Calculated results with some random noise added

Task: estimate the approximate hybrid DFT (HSE06) result for Ar migration by the interstitial mechanism in Y2O3 (Ia-3) (bixbyite, charge 0).
Answer: migration barrier (in all three dimensions) 1.94 eV

Task: estimate the approximate DFT (r2SCAN) result for Be migration by the interstitial mechanism in HfO2 (Pca21) (polar orthorhombic, charge +2).
Answer: migration barrier (along [0 0 1]) 1.25 eV

Task: estimate the approximate hybrid DFT (HSE06) result for diffusion of the N(O)-V(O) complex in zircon-type ZrSiO4 (I4_1/amd) (1- charge state) (remark: At the highest saddle the closed shell isn't the lowest electronic state).
Answer: migration barrier (in all three dimensions) 5.01 eV

Q: What does approximate hybrid DFT (HSE06) give for diffusion of the F(N)-V(N) complex in orthorhombic disilicon dinitride oxide (Cmc2_1) (3+ charge state) (remark: r2SCAN's barrier changed by -0.31 eV from the smaller supercell to the larger, so it may not be converged in the cell's size; The guest and the vacancy have formal charges of one sign, so they may repel, and be kept together only by the definition; At the highest saddle the closed shell isn't the lowest electronic state)?
A: The migration barrier (along [0 1 0]) is 4.36 eV.